Properties predicted by machine learning for known or invented materials (not first-principles results).

formula & symmetry & case & method & remark & result \\
\hline
amorphous Ge-Te-Se (31 at.% Te and 30 at.% Se, balance Ge) & - & - & ML-r2SCAN+rVV10 & a learned potential made the glass & Young's modulus 22.3 GPa \\
monoclinic MgLa$_{3}$Ca & #12 & - & ML-r²SCAN & - & plasma frequency 1.93 eV \\
junction between In$_{0.8125}$Al$_{0.125}$Ga$_{0.0625}$As and Al$_{0.75}$Ga$_{0.25}$Sb on GaSb(001) & - & - & ML-HSE06 with spin–orbit coupling & this method failed a lab check & hole barrier from the first layer into the second -0.30 eV \\
amorphous Se-Ge-Te-Sb (24 at.% Ge, 14 at.% Te and 11 at.% Sb, balance Se) & - & - & ML-r2SCAN+rVV10 & a learned potential made the glass & Young's modulus 18.0 GPa \\
ErRh3Be2 & C2/m & - & ML-r²SCAN & - & energy of formation -0.69 eV per atom \\
GaN–Pr$_{0.8}$Sr$_{0.2}$O$_{1.4}$ interface & - & - & ML-r2SCAN with hybrid band edges & a learned potential made the glass; this method failed a lab check; 4f levels left out & electron barrier 1.38 eV \\
amorphous W89Ti11 oxide & - & - & ML-r²SCAN & a learned potential made the glass & static dielectric constant 12.8 \\
tetragonal GaCu$_{2}$BS$_{4}$ & #82 & - & ML-r²SCAN & - & bulk modulus 102 GPa \\
Ca2Ta2O7 & P42/nnm & (100) surface & ML-r²SCAN & - & ionization potential 5.72 eV \\
tetragonal RuSrH$_{8}$ & #107 & - & ML-r2SCAN+rVV10 & - & shear modulus 22.5 GPa \\
triclinic C$_{8}$H$_{19}$N$_{3}$O$_{2}$SSn$_{2}$ & #2 & - & ML-r²SCAN & without LO-TO splitting & top optical phonon 3238 cm⁻¹ \\
monolayer PbI$_{2}$ on a Pt(100) electrode & - & - & ML-r2SCAN+rVV10 with HSE06 band edges & this method failed a lab check & electron barrier 0.93 eV \\
V7CrB16 & P-6m2 & - & ML-r²SCAN & - & estimated band gap 0.00 eV \\
hexagonal Tl$_{3}$CO$_{3}$F & #176 & - & ML-r²SCAN & - & hole mass 2.65 m_e \\
tetragonal Y$_{2}$NHTe & #119 & - & ML-r²SCAN & - & mean electron mass 0.67 electron masses \\
amorphous Bi14Se86 & - & - & ML-r2SCAN+rVV10 & a learned potential made the glass & density 4.82 g/cm³ \\
Ca3OTe2 & C2/c & (11-1) surface & ML-r2SCAN+rVV10 & - & surface energy 0.55 J/m² \\
rhombohedral MoS$_{2}$(0001)/Sb$_{2}$Te$_{3}$(0001) & - & - & ML-r2SCAN+rVV10 & this method failed a lab check & work of separation 0.27 J/m² \\
Tl2CeAcS4 & P2/m & - & ML-r2SCAN+rVV10 & - & mean electron mass 9.4 electron masses \\
Sc$_{3}$Si$_{5}$ contact on AlN(000$\bar{1}$) & - & - & ML-r2SCAN with HSE06 band edges & this method failed a lab check & electron barrier 1.77 eV \\
Ti$_{5}$Sn$_{3}$ contact on β-Ga$_{2}$O$_{3}$(100) & - & - & ML-r2SCAN with HSE06 band edges & this method failed a lab check & electron barrier 0.13 eV \\
orthorhombic PdSc$_{3}$B$_{7}$ & #63 & (100)-oriented surface & ML-r²SCAN & - & surface energy 2.55 J/m² \\
amorphous B35Al31Ti28Li6 oxide & - & - & ML-r2SCAN with HSE06's shift & a learned potential made the glass; this method failed a lab check & estimated Tauc gap 4.35 eV \\
cubic SnAl$_{3}$Na$_{3}$S$_{8}$ & #215 & - & ML-r2SCAN+rVV10 & - & hole mass 2.48 m_e \\